# Output of a DFT surrogate for possibly hypothetical materials

We ran ML-r²SCAN+rVV10 on YInCa$_{2}$Se$_{5}$(011) (space group Pnma) and found that its VBM depth below vacuum is 5.29 eV. When W$_{2}$Ir$_{4}$Mg$_{9}$O$_{27}$(01$\bar{1}$2) (space group R$\bar{3}$c) is calculated with ML-r2SCAN, the VBM depth below vacuum is 6.16 eV. When Hf$_{2}$B$_{2}$O$_{7}$(001) (space group Pnma) is calculated with ML-r²SCAN+rVV10, the VBM depth below vacuum is 7.62 eV. We ran ML-r2SCAN on ZnCl$_{2}$(111) (space group Fm$\bar{3}$m) and found that its VBM depth below vacuum is 7.96 eV. When VLiCs$_{2}$S$_{4}$(001) (space group Fddd) is calculated with ML-r2SCAN, the VBM depth below vacuum is 4.78 eV. We ran ML-r²SCAN+U on V$_{2}$ZnO$_{6}$(11$\bar{1}$) (space group P2$_{1}$/c) and found that its VBM depth below vacuum is 8.10 eV. When Sn$_{17}$Ti$_{5}$Bi$_{2}$O$_{48}$(111) (space group C2/m) is calculated with ML-r2SCAN, the VBM depth below vacuum is 6.83 eV. When Cd$_{3}$Mg$_{3}$BaS$_{6}$O(100) (space group Fm$\bar{3}$m) is calculated with ML-r2SCAN, the VBM depth below vacuum is 5.06 eV. We ran ML-r2SCAN on CoCaO$_{2}$(110) (space group Cmcm) and found that its VBM depth below vacuum is 2.53 eV. We ran ML-r2SCAN on the (010) surface of Cs2Y2B2TeO10 (space group P21/c) and found that its VBM depth below vacuum is 4.51 eV. When the (001) monoclinic GdNaNiO₆W surface (space group P2₁) is calculated with ML-r2SCAN, the VBM depth below vacuum is 4.92 eV. When Y$_{3}$LaBaSi$_{3}$O$_{13}$(001) (space group P$\bar{1}$) is calculated with ML-r2SCAN, the VBM depth below vacuum is 5.63 eV. When CdCaTe$_{2}$(101) (space group P$\bar{4}$2$_{1}$m) is calculated with ML-r2SCAN, the VBM depth below vacuum is 5.34 eV. When Er$_{7}$Li$_{3}$Ge$_{2}$S$_{8}$(100) (space group P$\bar{1}$) is calculated with ML-r2SCAN (remark: 4f levels left out), the VBM depth below vacuum is 3.99 eV. We ran ML-r²SCAN+rVV10 on HgMg$_{2}$O$_{3}$(0001) (space group P6$_{3}$/mmc) and found that its VBM depth below vacuum is 5.48 eV. We ran ML-PBEsol on the (111) surface of C9H9BrO (space group P21/c) and found that its VBM depth below vacuum is 5.41 eV.